(111)-oriented cubic CaCo₆O₈ surface [Fm3̄m] by ML-BEEF-vdW, on RPBE's structures => BEEF-vdW adsorption energy of OH -0.42 eV
interface between crystalline Zr₃MoC₄ and a-Al₂O₃, with 7 interfacial O atoms per nm² by ML-r2SCAN (remark: a learned potential made the glass) => unrelaxed interfacial separation energy per unit area 1.81 J m⁻²